Furthermore, Sr2CePtO6 (space group Fm-3m) exhibits an ML-estimated lattice constant a of 7.56 angstroms.